Predictions of a model fitted to DFT for real and hypothetical materials (not calculations).

ML-DFT (r2SCAN) run on Ba4Pa3VO12 in Im-3m, #229 finished: predicted energy gap = 0.00 eV
ML-DFT (r2SCAN) run on Y2TiZnBi2Pd2Rh in Amm2, #38 finished: predicted energy gap = 0.00 eV
ML-DFT (r2SCAN) run on CaGeP2 in C2/c, #15 finished: predicted energy gap = 1.10 eV
ML-r2SCAN+rVV10 run on MnZnSe3 in P2_1/m, #11 finished: predicted energy gap = 0.00 eV
ML-DFT (r2SCAN) run on Sc3TiSb4 in Cmmm, #65 finished: predicted energy gap = 0.00 eV
ML-DFT (r2SCAN) run on Ta2CSe in R-3m finished: predicted energy gap = 0.00 eV
ML-DFT (r2SCAN) run on ZrHf2Cu4As4 in Pm, #6 finished: predicted energy gap = 0.00 eV
ML-DFT (r2SCAN) run on KCu3F8 in C2/m, #12 finished: predicted energy gap = 0.29 eV
ML-DFT (r2SCAN) run on CsNb12C6O6 in P-31m, #162 finished: predicted energy gap = 0.00 eV
ML-DFT (r2SCAN) run on UFe5Al in Pnma, #62 finished: predicted energy gap = 0.00 eV
ML-DFT (r2SCAN) run on Sr5Y2Ag2Rh10 in C2/m, #12 finished: predicted energy gap = 0.00 eV
ML-DFT (r2SCAN) run on Ti3MoMn in Cmcm finished: predicted energy gap = 0.00 eV